formula; symmetry; system; theory; remark; result
K5ZrAs3; Pnma; at 300 K; ML-r²SCAN+rVV10; -; monoisotopic lattice thermal conductivity 0.62 W/(m K)
Ba3Rh3Ga; Cmcm; -; ML-r2SCAN; -; enthalpy of formation -0.39 eV per atom
amorphous SiO2-P2O5-ZrO2-WO3 (28.6 mol% ZrO2, 18.3 mol% WO3 and 14.3 mol% P2O5, balance SiO2); -; -; ML-r²SCAN+rVV10; a learned potential made the glass; dens. 3.60 g cm⁻³
ScSn2/AlGaN2(10-10) Schottky contact; -; -; ML-r²SCAN with HSE06 band edges; this method failed a lab check; n-type barrier height 1.46 eV
C10H8I2AgCl2N2; P21/c, No. 14; -; ML-HSE06; -; estimated band gap 1.95 eV
Zn11AlGa; C2/m, No. 12; -; ML-r2SCAN; -; intraband plasma frequency 7.68 eV
Y2Ti3NbCoNi2; P-4m2, No. 115; (100) surface; ML-r2SCAN; -; E_surf 1.81 J m-2
Pt8La; I4/mmm, No. 139; (100) surface; ML-r2SCAN; -; work function Φ 4.53 eV
LaAl3O6; C2/c, No. 15; (010) surface, from the bulk band edges; ML-r2SCAN; -; valence band maximum below the vacuum level 7.10 eV
WAg2Ir; Cmcm, No. 63; -; ML-r2SCAN; -; estimated band gap 0.00 eV
monolayer MoSi2N4 on Ni(111); -; -; ML-r²SCAN+rVV10 with HSE06 band edges; this method failed a lab check; n-type barrier height 0.23 eV
Cu with Bi in solid solution (900 K); -; -; ML-r2SCAN; -; Gibbs free energy of grain boundary segregation -1.00 eV
MnGa4Fe8Si3; Im-3m, No. 229; -; ML-r²SCAN, quasi-harmonic to first order; -; mean linear thermal expansion coefficient at 300 K from r2SCAN 12.8 ×10⁻⁶ K⁻¹
In0.625Al0.375As0.875Sb0.125/In0.25Al0.75As0.25Sb0.75 on In0.875Al0.125As(001); -; -; ML-HSE06 with spin–orbit coupling; this method failed a lab check; valence band lineup (In0.625Al0.375As0.875Sb0.125 measured from In0.25Al0.75As0.25Sb0.75) -0.31 eV
C24H32N4O6; P-1; -; ML-r²SCAN+rVV10; -; electron effective mass 6.9 m_e
PtTi on an a-HfO2 substrate; -; -; ML-r2SCAN; "a learned potential made the glass; this method failed a lab check"; effective work function (EWF) 3.77 eV